Approximate values: calculated results with some random noise added.

This section concerns α-Ga$_2$O$_3$(11-20) with a MoPt$_2$Si$_3$ overlayer (remark: this method failed its lab check), whose n-type SBH in approximate r2SCAN with HSE06 band edges is -0.02 eV.
Modelling a F–Mg defect pair (F$_\text{O}$–Mg$_\text{Ga}$) in monoclinic Ga$_2$O$_3$ with approximate HSE, one finds that the pair binding energy for neutral defects (positive means attraction) is about 4.1 eV.
If approximate HSE06 with spin–orbit coupling is used for a Si/Si$_{0.34375}$Ge$_{0.65625}$ heterostructure on Ge(001), the resulting band offset VBM(Si) − VBM(Si$_{0.34375}$Ge$_{0.65625}$) is -0.32 eV.
The approximate HSE result for the metastable (6+/5+) level's depth below the conduction band minimum of N on O's site next to interstitial H in HfO2 (Pca21) (remark: the host may rearrange around N_O–H_i(+6); N_O–H_i(+6) may not be converged) is 4.90 eV.
The predicted impurity segregation energy from the bulk for S for Ge in plane 1 (site 3, with 1 Ti, 2 Ge and 1 Si as neighbours) at a contact of amorphous Ti0.50(Si,Ge)0.50 on Si0.5Ge0.5, sample 20, using approximate r2SCAN (VASP, relaxed), is about -1.9 eV.
For C$_\text{i}$ migration in diamond-cubic Ge (Fd-3m, #227, q = 0, unpaired electrons: 2), the three-dimensional migration energy expected from approximate HSE is about 0.58 eV.
The approximate r2SCAN+rVV10 with HSE06 band edges band offset CBM(Sb$_2$TeSe$_2$) − CBM(Mg$_3$Sb$_2$) for R3m Sb2TeSe2(0001) on P-3m1 Mg3Sb2(10-11) is about -1.05 eV.
Entry for Zn replacing Al or Ga at the interface of Al$_{0.5}$Ga$_{0.5}$As grown on GaAs(001) (0.78×10¹⁴ per cm²): approximate r²SCAN energy of segregation to the interface from within GaAs = about 0.0 eV.
Within approximate HSE06 with spin–orbit coupling, the band offset CBM(Al$_{0.75}$Ga$_{0.25}$N) − CBM(AlN) for an AlN/Al$_{0.75}$Ga$_{0.25}$N heterostructure on GaN(0001) comes to -0.51 eV.
The impurity segregation energy from the bulk for the S-on-Si defect in atomic layer 2 (site 2, next to 4 Si atoms) of the Si/amorphous Ni$_{0.50}$Si$_{0.50}$ junction, sample 4, according to approximate r2SCAN (VASP, unrelaxed), is about -1.6 eV.
